Within ML-r2SCAN meta-GGA, orthorhombic HfTcB₂ (hafnium technetium boride) (space group Pnma, orthorhombic) is found to have an elastic shear modulus of 160 GPa.
Within ML-r2SCAN meta-GGA, ReB6O12 (space group P-1) is found to have an elastic shear modulus of 22.8 GPa.
RaZn3O4 (space group P3121) was studied in ML-r²SCAN+rVV10, where its elastic shear modulus equals 42.1 GPa.
orthorhombic BaMg₃ScTl₂Pd₇ (space group P222₁, orthorhombic) was studied in ML-r2SCAN meta-GGA, where its elastic shear modulus equals 26.6 GPa.
orthorhombic La₅Sc₅Sb₈P₂ (space group Amm2, orthorhombic) was studied in ML-r²SCAN+rVV10, where its elastic shear modulus equals 40.6 GPa.
Within ML-r²SCAN+rVV10, tetragonal FrRbTl₂WI₁₁ (space group P4/n, tetragonal) is found to have an elastic shear modulus of 5.3 GPa.
orthorhombic La₅GaSi₂Pd₃ (space group Immm, orthorhombic) was studied in ML-r2SCAN meta-GGA, where its elastic shear modulus equals 23.7 GPa.
cubic ordered CoGa₀.₇₅Al₀.₂₅ (space group Im-3m, cubic) was studied in ML-r²SCAN+rVV10, where its elastic shear modulus equals 107 GPa.
cubic intermetallic HfZnCuIn (space group F-43m, cubic) was studied in ML-DFT (PBEsol), where its elastic shear modulus equals 41.9 GPa.
monoclinic Sr₂CaSnTe₄ (strontium calcium tin telluride) (space group P2/m, monoclinic) was studied in ML-r²SCAN+rVV10, where its elastic shear modulus equals 23.8 GPa.
Within ML-r2SCAN meta-GGA, cubic CuAuSe₄ (copper gold selenide) (space group Im-3m, cubic) is found to have an elastic shear modulus of 29.9 GPa.
Within ML-r2SCAN meta-GGA, Na2IrB (space group Immm) is found to have an elastic shear modulus of 18.9 GPa.
Within ML-r2SCAN meta-GGA, Y2Si5 (space group R-3m) is found to have an elastic shear modulus of 43.8 GPa.
Within ML-r²SCAN+rVV10, AlSiAs (space group Imm2) is found to have an elastic shear modulus of 49.1 GPa.
Ba9Ca3Cu4Rh3Au (space group Cm) was studied in ML-r2SCAN meta-GGA, where its elastic shear modulus equals 9.2 GPa.
tetragonal ZnZr₂C₂O (space group P4/nmm, tetragonal) was studied in ML-r2SCAN meta-GGA, where its elastic shear modulus equals 123 GPa.